ML-r2SCAN+rVV10 gives a-Sc0.55Mg0.45O0.78N0.33 (remark: a learned potential made the glass) a formation energy per atom (E_form) of -2.7 eV per atom.
ML-RPBE predicts that a Ge2 Ho1 Mg2(103) slab (I4/mmm, no. 139) has a DFT-RPBE adsorption energy E_ads of N of -0.2 eV.
ML-r2SCAN+rVV10 gives a Cu1 Mn6 Rh5(213) slab (Pmmn, no. 59) a specific surface energy of 2.4 J m⁻².
ML-DFT (r2SCAN) predicts that LaTiO2N (P21) has an electron band mass of 1.0 m_e.
ML-DFT (r2SCAN) predicts that Al22 B3 Cr7 Mn4 (I-43m, no. 217) has a modulus of rigidity of 89 GPa.
ML-DFT (r2SCAN) predicts that a neutral O-site vacancy (V(O)) in Ga1 Nb3 O9 (P2_1, no. 4) (O-rich growth conditions) has a formation energy of 4.6 eV.
ML-r2SCAN+rVV10 with HSE06 band edges gives Cu (111) on top of RuGe (100) (remark: this method failed a lab check) a ΦBn of 0.4 eV.
ML-r2SCAN+U predicts that HBe4CoO6 (R3m) has a modulus of rigidity of 132 GPa.
ML-HSE06+SOC gives the interface of In0.375Ga0.625As with In0.6875Al0.25Ga0.0625As0.9375Sb0.0625 on In0.8125Al0.1875As(001) (remark: this method failed a lab check) a conduction band offset of In0.6875Al0.25Ga0.0625As0.9375Sb0.0625 with respect to In0.375Ga0.625As of 0.2 eV.
ML-hybrid DFT (HSE06) predicts that the Li interstitial (Li(i)) in CdV2O6 (cadmium metavanadate) (C2/m, no. 12) (remark: further charges may be stable) has a charge-state transition level (+1/0) referenced to the VBM of 2.6 eV.
ML-DFT (r2SCAN) predicts that P1 Si6 (P2_1/m, no. 11) has a predicted band gap Eg of 0.1 eV.
ML-r2SCAN+rVV10 predicts that NbTeS4 (P-1) has an electron band mass of 0.8 m_e.
ML-DFT (r2SCAN) gives a S6 Sn2 Zn3(11-20) slab (R-3c, no. 167) a specific surface energy of 0.2 J m⁻².
ML-r2SCAN+rVV10 gives a neutral S-site vacancy (V(S)) in P1 S3 Sr1 (Cm, no. 8) (S-rich growth conditions) a formation energy of 1.3 eV.
ML-r2SCAN with hybrid band edges predicts that a film of a-Er0.7Nd0.3O1.5 on 4H-SiC (remark: a learned potential made the glass; this method failed a lab check; 4f levels left out) has a CBO (barrier for electrons) of -0.2 eV.
ML-DFT (r2SCAN) predicts that Sc on GaAs (110) has an interface energy of -3.1 J m⁻².